| Crystal | Symmetry | Case | Theory | Remark | VBM depth below vacuum [eV] |
|---|---|---|---|---|---|
| B₃ScTa₁₂O₃₆(010) | Cm | - | ML-r2SCAN meta-GGA | - | 7.15 |
| Hf₂CaO₅(010) | P2₁/c | - | ML-r2SCAN meta-GGA | - | 6.53 |
| MoNd₆O₁₂(101̄4) | R3̄ | - | ML-r2SCAN meta-GGA | 4f levels left out | 5.21 |
| TlGdPo₂(011̄5) | R3̄m | - | ML-r²SCAN+rVV10 | - | 4.33 |
| Rb3SbO4 | P21/c | (001) surface | ML-r2SCAN meta-GGA | - | 4.11 |
| PbCs₂Te₂(016̄) | P1̄ | - | ML-r2SCAN meta-GGA | - | 3.67 |
| SiO2 | I-42d | (310) surface | ML-r2SCAN meta-GGA | - | 8.23 |
| B₂Se₃(111̄) | Cc | - | ML-r²SCAN+rVV10 | - | 5.57 |
| FeAgLa₂O₅(011) | C2/c | - | ML-r²SCAN+U | - | 4.72 |
| YO₂(201) | C2/m | - | ML-r2SCAN meta-GGA | - | 5.49 |
| C₁₃H₁₃NO₆(2̄21) | P1̄ | - | ML-r²SCAN+rVV10 | - | 5.75 |
| Na₂C₂O₄(112̄) | P1̄ | - | ML-r²SCAN+rVV10 | - | 5.94 |
| Na4Si2S5 | P-1 | (001) surface | ML-r²SCAN+rVV10 | - | 4.97 |
| Al₂GaZn₄Au₃Ca₁₀As₁₀(111̄) | C2 | - | ML-r2SCAN meta-GGA | - | 3.73 |
| ordered CsHg₀.₇₅Zn₀.₂₅In₀.₅Al₀.₅Se₃(001) | C2/c | - | ML-r2SCAN meta-GGA | - | 4.78 |
| BePtBr6 | Ibam | (121) surface | ML-r2SCAN meta-GGA | - | 6.93 |